Machine-learning estimates for materials that may not exist (not first-principles results).

Calculations on Fe82Ca12Zr4P2 glass (at.%) with ML-DFT-r2SCAN (remark: a learned potential made the glass) yield a formation energy of 0.11 eV/atom. Calculations on Ca3LaH9 (space group R3, rhombohedral) with ML-DFT-r2SCAN yield an electron effective mass of 1.37 m_e. Calculations on Tl4Sn4O13 (space group P21/c) with ML-DFT-r2SCAN yield a shear modulus of 70 GPa. Calculations on As-site C (C_{As}) in SiAs (space group C2/m, monoclinic) with ML-DFT-HSE06 (remark: further charges may be stable) yield a transition level above valence band (0/-1) of 0.32 eV. Calculations on amorphous Ge0.61Al0.27Y0.12O1.31N0.33 with an ML model of a learned potential yield a density of 3.88 g/cm³. With ML-DFT-r2SCAN, we obtain for Sc2MoSi2 (space group Immm) a plasma frequency of 3.21 eV. With ML-DFT-HSE06, we obtain for Y2Mg3Nb2MoO12 (space group P21/c) an estimated band gap of 1.25 eV. With ML-DFT-r2SCAN, we obtain for amorphous Fe58B20Ta22 (remark: a learned potential made the glass; the modulus is about 15% above a fully relaxed glass's) a Young's modulus of 179 GPa. Calculations on the In0.9375Al0.0625As0.875Sb0.125–In0.1875Ga0.8125P0.6875Sb0.3125 heterointerface on a (001) GaAs substrate with ML-HSE06 + SOC (remark: this method failed a lab check) yield a hole barrier from the first layer into the second of 0.27 eV. With ML-DFT-r2SCAN, we obtain for Sr2Ir4ZnGa3 (space group P-4m2, tetragonal) an estimated band gap of 0.00 eV. Calculations on FeMn (space group Fm-3m, cubic) with ML-DFT-PBEsol yield a resistivity at 300 K of 30.3 μΩ cm. With ML-DFT-r2SCAN, we obtain for Fe5Pt3 (space group I4/mmm, tetragonal) a plasma frequency of 5.86 eV. With ML-r2SCAN+rVV10, we obtain for K5GaSn2(011) surface (space group P2_1/m, monoclinic) a surface energy of 0.29 J/m2. With ML-r2SCAN with hybrid band edges, we obtain for the monolayer MoS2–a-BBiO3 interface (remark: a learned potential made the glass; this method failed a lab check) an electron barrier of 1.56 eV. With ML-r2SCAN+rVV10, we obtain for ZrO2(111) (Fm-3m) covered by OsSi(110) (P2_13) (remark: this method failed a lab check) a work of separation of 1.51 J/m². Calculations on Pu2Bi3Sb6P9 (space group Cm, monoclinic) with ML-r2SCAN+rVV10, quasi-harmonic to first order yield a mean linear thermal expansion at 300 K by r2SCAN of 11.6 10⁻⁶/K. Calculations on Pd5TaSi2 (space group Amm2) with ML-DFT-r2SCAN yield a plasma frequency of 3.07 eV. Calculations on LaDy2In5Si2Rh3 (space group P4/nmm, tetragonal) with ML-DFT-r2SCAN (remark: 4f levels left out) yield an estimated band gap of 0.00 eV. Calculations on LiCaF3Cl2 (space group Ima2, orthorhombic) with ML-HSEsol (remark: without LO-TO splitting) yield a highest zone-center phonon of 559 cm-1. Calculations on the (001) surface of C12TeF10 (space group P21) (from the bulk band edges) with ML-r2SCAN+rVV10 yield an ionization potential of 6.42 eV. With ML-r2SCAN+U, we obtain for FeZrNbO6 (space group Pmma, orthorhombic) a bulk modulus of 210 GPa. Calculations on Cu8Cd3ZrPd4Te8Se8 (space group Imm2, orthorhombic) with ML-DFT-HSE06 yield an estimated band gap of 0.00 eV. With ML-DFT-r2SCAN, we obtain for Ag2Ca29SiO32 (space group Pmmm, orthorhombic) a bulk modulus of 115 GPa. With an ML model of the study of a defect (r2SCAN, against HSE06's band edges, with one trapped carrier's self-interaction removed), we obtain for Ge-site Sb (Sb_{Ge}) in Be2GaGe2N5 (space group Cmc2_1, orthorhombic) (remark: further charges may be stable) a defect's formation energy in mid-gap, under the growth that favours it of 2.58 eV. With ML-r2SCAN+rVV10, we obtain for amorphous SnO2–SiO2–GeO2 (56 mol% SnO2, 28 mol% SiO2, 16 mol% GeO2) (remark: a learned potential made the glass) a density of 4.89 g/cm³. With ML-DFT-HSE06, we obtain for amorphous Sb29As36Se35 (remark: a learned potential made the glass) an estimated gap without tail states of 1.62 eV. With ML-DFT-r2SCAN, we obtain for amorphous Si93Mg7 oxynitride with 16% N (remark: a learned potential made the glass) a formation energy of -2.55 eV/atom. With ML-r2SCAN+rVV10, we obtain for C4H7N8NaO3(001) surface (space group P-1, triclinic) (from the bulk band edges) an ionization potential of 6.61 eV. With ML-r2SCAN+rVV10, we obtain for Ca3TeSe2 (space group P-3m1, trigonal) an electron effective mass of 0.39 m_e. Calculations on an isolated V solute atom in face-centered cubic Rh with ML-DFT-r2SCAN yield a heat of solution from its element of -1.73 eV. Calculations on PdBi2 on O-terminated diamond(001) with ML-r2SCAN with HSE06 band edges (remark: this method failed a lab check) yield an electron barrier of 2.93 eV. With ML-DFT-HSE06, we obtain for Cs2Sn2Te3 (space group I2_13, cubic) an estimated band gap of 1.46 eV.